Estimates, from a fitted model

For each compound: ML-estimated static dielectric constant; ML-estimated mean atomic volume [Å^3]; ML-estimated Debye temperature [kelvin]; ML-estimated formation energy [eV/atom]; ML-estimated band gap [eV]
Rb₈SnTe₆O₂₄: 9.8 16.2 301 -1.59 3.4
Mg₄Sb₂O₉: 9.1 10.8 601 -2.50 4.5
NaSn₁.₉₈Ti₀.₀₂F₅: 15.0 17.4 210 -2.48 4.4
K2PtI4: 5.9 42 114 -1.06 1.4
ScAsS₃: 17.7 22 268 -1.15 1.8
BaBi6P4S20: 30.9 25 205 -0.47 1.7
YbInO₃: 14.4 13.3 410 -2.86 3.6
Gd₂CuGa₄O₁₀: 13.8 11.8 436 -2.56 3.0
Er₂As₂O₇ (Fd3̄m, cubic): 15.6 12.2 445 -2.70 4.4
Ba₂Tb₀.₉Eu₀.₁NbCe₀.₀₁₈O₆.₀₄: 42.8 15.2 411 -3.41 3.2
Ta₂CuO₆: 28.4 11.4 435 -2.59 2.6
Sr2Ag2W3O12: 16.7 14.2 272 -2.20 3.3
Mn10Ge3H4O18: 11.5 11.1 460 -1.89 3.5
Rb₂LaP₂O₈: 9.3 15.3 371 -3.00 7.3
NaDy₂BrO₆: 12.0 13.7 363 -2.26 4.1
Ba₂FeTeO₆: 18.6 13.5 427 -2.32 2.3